These calculated values have been blurred a little, so none is exact

| compound | system | functional | binding energy ((P_Si-Sc_Si) (q = 0) from P_Si (q = +1) + Sc_Si (q = -1), energy released on pairing) [eV] |
|---|---|---|---|
| 4H-silicon carbide | scandium–phosphorus complex (Sc_Si–P_Si) | approximate DFT-HSE06 | 0.55 |